Estimated by a model fitted to DFT

Si2N2O (010) on a KErTe2 (10-14) substrate
functional: ML-r2SCAN+rVV10
ideal work of separation: 1.56 J/m^2

MnSb (10-10) on a Zr5Si3 (10-11) substrate
functional: ML-r2SCAN+rVV10
ideal work of separation: 2.31 J/m^2

ZrSi2 (021) on a MgI2 (0001) substrate
functional: ML-r2SCAN+rVV10
remark: this method failed a lab check: work of separation
ideal work of separation: 0.27 J/m^2

V (110) on a Pt2B (0001) substrate
functional: ML-r2SCAN+rVV10
ideal work of separation: 5.22 J/m^2

ZrSi (010) on a ScSe (100) substrate
functional: ML-r2SCAN+rVV10
ideal work of separation: 1.81 J/m^2

NbIr (101) on a Pd (111) substrate
functional: ML-r2SCAN+rVV10
ideal work of separation: 4.97 J/m^2

Hf2S (10-12) on a NbP (001) substrate
functional: ML-r2SCAN+rVV10
ideal work of separation: 4.52 J/m^2

PbF2 (110) on a rhombohedral Al2O3 (0001) substrate
functional: ML-r2SCAN+rVV10
ideal work of separation: 1.68 J/m^2

P4/mmm FeNi(100) on F-43m ZnSe(110)
functional: ML-r2SCAN+rVV10
remark: this method failed a lab check: work of separation
ideal work of separation: 1.33 J/m^2

Al (111) on a V3B2 (100) substrate
functional: ML-r2SCAN+rVV10
ideal work of separation: 3.8 J/m^2

Fm-3m Co(111) on Ccce AuSn4(001)
functional: ML-r2SCAN+rVV10
ideal work of separation: 2.48 J/m^2

TiRu (100) on a K2SnCl6 (100) substrate
functional: ML-r2SCAN+rVV10
remark: this method failed a lab check: work of separation
ideal work of separation: 0.78 J/m^2